Estimated by a model fitted to DFT

surrogate HSE06 hybrid DFT run on orthorhombic yttrium fluoride, migration of the Ta interstitial, q = +5 finished: migration barrier = 2.62 eV
ML-predicted HSE06 hybrid DFT run on zinc-blende ZnS [F-43m], Ge on Zn's site next to a vacancy of Zn finished: pairing energy ((Ge_Zn-V_Zn)^{2+} from Ge_Zn^{2+} + V_Zn^{0}, energy cost of separating the pair) = 0.56 eV